Predictions of a model fitted to DFT (not calculations).

Task: estimate the ML-r2SCAN result for Y₅Ga₂ [No. 15].
Answer: bulk modulus 51.8 GPa

Task: estimate the ML-r2SCAN result for Sc3Pd4Mg2 [C2/m].
Answer: bulk modulus 97 GPa

Task: estimate the ML-r2SCAN result for Sr2Au3Al4As2 [Cmmm].
Answer: bulk modulus 76 GPa

Q: What does ML-r2SCAN give for CuSrRhO₄ [No. 74]?
A: The bulk modulus is 131 GPa.

Q: What does ML-r2SCAN give for La2Tm3Ru2 [P-1]?
A: The bulk modulus is 55 GPa.

Task: estimate the ML-r2SCAN+rVV10 result for CsHo₂Te₃ [No. 164].
Answer: bulk modulus 40.4 GPa

Task: estimate the ML-r2SCAN result for Mg₃GaFe₁₆Rh₂ [No. 12].
Answer: bulk modulus 136 GPa

Q: What does ML-LDA give for AlTi₄N₃ [No. 194]?
A: The bulk modulus is 227 GPa.

Task: estimate the ML-r2SCAN result for Ca₂HfS₄ [No. 5].
Answer: bulk modulus 55 GPa

Q: What does ML-r2SCAN give for RbHgSe3 [P21/c]?
A: The bulk modulus is 14.4 GPa.

Task: estimate the ML-r2SCAN result for Sr₆Er₁₂Al₄₅In [No. 189].
Answer: bulk modulus 70 GPa

Q: What does ML-r2SCAN give for Zr₂NiAs [No. 38]?
A: The bulk modulus is 151 GPa.

Task: estimate the ML-r2SCAN+rVV10 result for lithium zinc thiophosphate (LiZnPS₄) [No. 82].
Answer: bulk modulus 35.0 GPa

Q: What does ML-r2SCAN give for Ca₉Ta₇O₂₄ [No. 2]?
A: The bulk modulus is 162 GPa.

Q: What does ML-r2SCAN+rVV10 give for Gd₂YO₃ClF₂ [No. 164]?
A: The bulk modulus is 67 GPa.

Q: What does ML-r2SCAN give for La₂MnAsO₆ [No. 12]?
A: The bulk modulus is 161 GPa.